rhombohedral CsCuO (R$\bar{3}$) | ML-r²SCAN | static dielectric constant ε$_{0}$: 7.4
tetragonal BeSnF$_{4}$ (P4$_{2}$/mnm) | ML-r2SCAN and HSE06 | static dielectric constant ε$_{0}$: 23.3
orthorhombic CaMoO$_{4}$ (Pmmn) | ML-PBEsol+U | static dielectric constant ε$_{0}$: 9.3
Cs3Al2F9 (Pbcm) | ML-r²SCAN | static dielectric constant ε$_{0}$: 6.42
rhombohedral MnCr$_{2}$SbO$_{8}$ (R$\bar{3}$) | ML-r2SCAN+U and HSE06 | static dielectric constant ε$_{0}$: 14.5
orthorhombic La$_{6}$Sn$_{2}$MoCl$_{2}$O$_{16}$ (Cmcm) | ML-r²SCAN | static dielectric constant ε$_{0}$: 25.8
monoclinic Ca$_{2}$Te$_{3}$O$_{8}$ (C2/c) | ML-r²SCAN | static dielectric constant ε$_{0}$: 13.5
BeHgSe2 (R3m) | ML-r2SCAN and r2SCAN+rVV10 | static dielectric constant ε$_{0}$: 14.6
monoclinic Ba$_{7}$Si$_{8}$Ag$_{14}$Po$_{14}$Te$_{3}$Se$_{14}$ (C2/c) | ML-r2SCAN and r2SCAN+rVV10 | static dielectric constant ε$_{0}$: 16.4
monoclinic CrBi$_{2}$O$_{6}$ (C2) | ML-HSE | static dielectric constant ε$_{0}$: 29.7
Sc2Ti5O13 (P-1) | ML-r2SCAN and r2SCAN+rVV10 | static dielectric constant ε$_{0}$: 48.8
trigonal Ca$_{3}$O$_{2}$Se (P$\bar{3}$m1) | ML-r2SCAN and r2SCAN+rVV10 | static dielectric constant ε$_{0}$: 12.5
tetragonal NaMgIrH$_{6}$ (P4/nmm) | ML-r²SCAN | static dielectric constant ε$_{0}$: 9.4
monoclinic Mg$_{2}$FeNb$_{2}$O$_{8}$ (C2/c) | ML-r2SCAN+U+rVV10 and HSE06 | static dielectric constant ε$_{0}$: 15.6
monoclinic Sr$_{5}$CdS$_{6}$ (C2/m) | ML-r²SCAN | static dielectric constant ε$_{0}$: 16.8
rhombohedral Bi$_{7}$ScGe$_{6}$O$_{24}$ (R3) | ML-r2SCANh | static dielectric constant ε$_{0}$: 22.4
tetragonal Li$_{2}$BeGeO$_{4}$ (I$\bar{4}$) | ML-HSE | static dielectric constant ε$_{0}$: 6.7
orthorhombic YNbH$_{2}$O$_{6}$ (Aea2) | ML-r²SCAN | static dielectric constant ε$_{0}$: 11.5
LaCeCuO4 (P3m1) | ML-r²SCAN | static dielectric constant ε$_{0}$: 19.7
triclinic C$_{14}$H$_{13}$BrCl$_{2}$N$_{2}$O$_{2}$PtS (P$\bar{1}$) | ML-r2SCAN and r2SCAN+rVV10 | static dielectric constant ε$_{0}$: 4.23
monoclinic TlVO$_{2}$F$_{2}$ (P2$_{1}$/m) | ML-r2SCAN0 | static dielectric constant ε$_{0}$: 21.1
monoclinic SrSnTe$_{2}$ (P2$_{1}$/c) | ML-r2SCAN and r2SCAN+rVV10 | static dielectric constant ε$_{0}$: 22.1
Ca2ZnWN4 (Pmn21) | ML-r²SCAN | static dielectric constant ε$_{0}$: 11.4
orthorhombic Al$_{5}$O$_{3}$N$_{3}$ (Pmm2) | ML-r²SCAN | static dielectric constant ε$_{0}$: 6.6